Surrogate-model predictions

When Fm-3m Rh(111) on Fd-3m LuRh2(110) is calculated with ML-predicted r²SCAN+rVV10, the work of separation is 4.21 J/m².
We ran ML-predicted r²SCAN+rVV10 on YNi2(111) (Fd-3m) deposited on Pt2B(0001) (P6_3/mmc) and found that its work of separation is 3.98 J/m².
We ran ML-predicted r²SCAN+rVV10 on indium antimonide (110) (F-43m) deposited on antimony selenide (100) (Pnma) and found that its work of separation is 0.25 J/m².
We ran ML-predicted r²SCAN+rVV10 on ScPt3(100) (Pm-3m) deposited on PrHg(110) (Pm-3m) and found that its work of separation is 3.41 J/m².